Neural-network predictions (not calculations)

When C14H12ZnS7 in Ima2 is calculated with ML-r2SCAN+rVV10, the c-axis hole mass mh,c is 4.3 mₑ. We ran ML-r2SCAN+rVV10 on BaMgSe2 (barium magnesium selenide) in #62 and found that its c-axis hole mass mh,c is 1.37 mₑ. We ran ML-r2SCAN+U on Co2VTi3(PO4)6 in C2/c and found that its c-axis hole mass mh,c is 15.9 mₑ. When ZnBeTe2 (zinc beryllium telluride) in #33 is calculated with ML-r2SCAN+rVV10, the c-axis hole mass mh,c is 0.85 mₑ. We ran ML-r2SCAN+rVV10 on BeCl6GeNa2 in #146 and found that its c-axis hole mass mh,c is 5.1 mₑ. We ran ML-r²SCAN on Ca2ZnH6O6 in Pnma and found that its c-axis hole mass mh,c is 4.8 mₑ. We ran ML-r2SCAN+U on AtMn2O6Rb in #70 and found that its c-axis hole mass mh,c is 8.6 mₑ. We ran ML-r²SCAN on CsCuGaF6 (cesium copper gallium fluoride) in #62 and found that its c-axis hole mass mh,c is 22.5 mₑ. When BaNdCuS3 (barium neodymium copper sulfide) in #62 is calculated with ML-r²SCAN, the c-axis hole mass mh,c is 2.80 mₑ. When MgZnSnO4 (magnesium zinc tin oxide) in #74 is calculated with ML-r²SCAN, the c-axis hole mass mh,c is 3.0 mₑ. When As2GeSe4 in #166 is calculated with ML-r2SCAN+rVV10, the c-axis hole mass mh,c is 0.44 mₑ. We ran ML-r2SCAN+U on BaPtF6 in P-31c and found that its c-axis hole mass mh,c is 9.5 mₑ.